Estimates, from a fitted model

# ML-estimated C_44 [GPa]; ML-estimated melting point [K]; ML-estimated shear modulus [gigapascals]; ML-estimated volume per atom [Å³]; ML-estimated formation enthalpy [eV/atom]
Ca0.99Ba0.01O | 79 2993 79 14.0 -3.3
PPd2 | 22 1234 22.6 14.3 -0.52
O2RbY | 39 2135 53 17.0 -3.0
Bi7Mo3 | 23 1012 25.4 25 0.13
Cs3CdI5 | 4.2 781 5.1 48 -1.5
MoNbMn | 77 1990 89 15.0 -0.10
Tb0.4Dy0.6 | 22 1501 22.1 32 -0.06
Mg2Hg9Te11 | 15 932 13.9 33 -0.31
AlGe | 32 829 39.6 20 -0.05
KLiO4Se | 16 902 15.4 15.5 -1.7
Zn0.74Fe0.045Mn0.135Mg0.08Al1.99O4 | 140 2007 101 9.6 -3.1
Br2O6Sr | 17 776 16.2 16.4 -0.8
Sn0.8Fe0.2 | 31 820 38.4 22 -0.02
HgIn2O4 | 52 1652 43.0 13.7 -1.5
Ge2V | 100 1442 107 14.9 -0.17
Ce0.96Sm0.04Cu2.2Sb2 | 37 1373 34.6 22 -0.59
AlRbSe2 | 9 1130 8.7 31 -1.4
Cr0.46Fe0.46O | 59 2117 64 10.4 -1.9
Ca0.12Al1.98Mn2.43Fe0.423Si3Ni0.047O12 | 100 1704 96 9.8 -2.9
Hg11Zr9 | 56 1407 43.7 21 -0.31
YNi2B2N | 80 1931 89 10.7 -0.78
Fe0.53Ni0.47 | 120 1649 73 11.5 -0.05
Mg0.18Cu0.82O | 39 1489 48.7 10.3 -1.2
F6Li2Si | 33 730 28.0 10.1 -3.4
DyFe0.92Mn1.08 (Fd-3m, cubic) | 38 1316 39.0 17.7 -0.09
Yb2Pd | 19 1077 16.5 27 -0.64
KI0.4Br0.6 | 4.6 951 6.9 39 -1.9
La2Se7Ti2 | 27 1483 28.8 24 -1.7
Ti1.007S1.8Se0.2 | 18 1408 28.7 19.4 -1.4
CrNiO (Fm-3m, cubic) | 75 1702 69 10.6 -1.1
Hf2NiPd2 | 50 1598 46.1 16.5 -0.71
Mg0.99Mn0.01O2H2 | 22 1013 36.9 8.2 -1.9